Estimated by a model fitted to DFT

surrogate HSE06 gives S diffusing interstitially in monoclinic hafnium(IV) oxide (charge state 0) a migration barrier of 1.77 eV. surrogate HSE06 gives a Bi substitutional complexed with an As substitutional in diamond (carbon) (remark: shallow levels aren't counted) an acceptor ionization energy (0/-) of 4.78 eV. estimated HSE06 predicts that the N vacancy complexed with Mo replacing Al in w-aluminium nitride has a binding energy Eb ((Mo_Al–V_N)^{••} from Mo_Al^{•} + V_N^{•}, isolated defects minus complex) of 0.31 eV. ML-estimated HSE06 gives Mn in an interstitial position complexed with Ga replacing Zr in baddeleyite (zirconium(IV) oxide) a binding energy Eb ((Ga_Zr–Mn_i)^{×} from Ga_Zr′ + Mn_i^{•}, isolated defects minus complex) of 1.04 eV. ML-predicted HSE06 gives Y replacing Sn complexed with Si replacing Sn in cassiterite (tin(IV) oxide) a binding energy Eb (neutral pair from neutral constituents, isolated defects minus complex) of 0.86 eV. surrogate HSE06 predicts that K replacing Si complexed with Cl replacing Si in 3C-carborundum in No. 216 has a binding energy Eb ((Cl_Si–K_Si)^{•} from Cl_Si^{••} + K_Si′, isolated defects minus complex) of 2.75 eV. ML-estimated HSE06 gives the In vacancy complexed with Cd replacing In in bixbyite diindium trioxide (remark: shallow levels aren't counted) a trap level Et − Ev (-/4-) of 2.57 eV. estimated HSE06 gives Cd on Hf's site next to Fe on Hf's site in HfZrO4 in Pc (an ordered alloy) (remark: shallow levels aren't counted) a trap level Et − Ev (2+/+) of 0.36 eV. estimated r2SCAN predicts that B migration by the interstitial mechanism in Cu2O in Pn-3m (cuprite, charge +3) has a migration barrier of 0.9 eV. ML-estimated HSE06 gives Si replacing La complexed with Ba replacing La in rhombohedral perovskite lanthanum aluminium oxide a binding energy Eb ((Ba_La–Si_La)′′ from Ba_La′ + Si_La′, isolated defects minus complex) of 0.1 eV. estimated HSE06 gives Fe in an interstitial position complexed with B replacing Al in alpha-aluminum(III) oxide (remark: shallow levels aren't counted) an acceptor ionization energy (0/-) of 6.89 eV. estimated HSE06 predicts that a vacancy of N next to interstitial Cu in h-BN in P63/mmc (remark: shallow levels aren't counted) has a trap level Et − Ev (+/0) of 2.5 eV. surrogate HSE06 gives Ni in an interstitial position complexed with H in an interstitial position in cubic gallium(III) antimonide a binding energy Eb ((H_i–Ni_i)′ from H_i′ + Ni_i^{×}, isolated defects minus complex) of 0.38 eV. estimated r2SCAN gives diffusion of the I_Si-V_Si complex in diamond-cubic elemental silicon (charge state -1) a migration barrier of 1.81 eV. estimated r2SCAN predicts that Ni diffusing interstitially in β-gallium sesquioxide (charge state 0) has a migration barrier of 0.37 eV. ML-predicted HSE06 predicts that Be replacing Sn complexed with Al replacing Sn in tetragonal tin(II) oxide has a binding energy Eb ((Al_Sn–Be_Sn)^{•} from Al_Sn^{•} + Be_Sn^{×}, isolated defects minus complex) of 0.2 eV. surrogate HSE06 predicts that Ga on Zn's site next to Sn on Zn's site in wurtzite ZnO in P63mc has a binding energy Eb ((Ga_Zn–Sn_Zn)^{••} from Ga_Zn^{•} + Sn_Zn^{•}, isolated defects minus complex) of -0.49 eV. ML-HSE06 gives Mn in an interstitial position complexed with a Ga-on-As antisite defect in zinc-blende gallium monoarsenide in No. 216 a binding energy Eb (neutral pair from neutral constituents, isolated defects minus complex) of 2 eV. ML-estimated HSE06 gives La on Mo's site next to W on Mo's site in 2H-MoS2 in P63/mmc a binding energy Eb ((La_Mo–W_Mo)^{•} from La_Mo^{•} + W_Mo^{×}, isolated defects minus complex) of 0.07 eV. estimated HSE06 predicts that Ti replacing In complexed with Ge replacing In in CuAu-I ordered InGaAs2 (alloy in an ordered configuration) has a binding energy Eb (neutral pair from neutral constituents, isolated defects minus complex) of -0.3 eV. estimated HSE06 predicts that Cd on Si's site next to La on Si's site in beta-Si3N4 in P63/m has a binding energy Eb ((Cd_Si–La_Si)^{•} from Cd_Si^{×} + La_Si^{•}, isolated defects minus complex) of 1.02 eV. estimated HSE06 predicts that P replacing Zn complexed with Ba replacing Zn in sphalerite (zinc monosulfide) has a binding energy Eb (neutral pair from neutral constituents, isolated defects minus complex) of 0.55 eV. ML-predicted HSE06 gives Cu in an interstitial position complexed with In replacing Ga in wurtzite gallium mononitride in No. 186 a binding energy Eb (p-type limit, EF = Ev, isolated defects minus complex) of 0.04 eV. surrogate HSE06 predicts that Br replacing O complexed with Al replacing Ti in anatase titanium(IV) oxide has a binding energy Eb (EF = Ev + Eg/2, isolated defects minus complex) of 0.49 eV.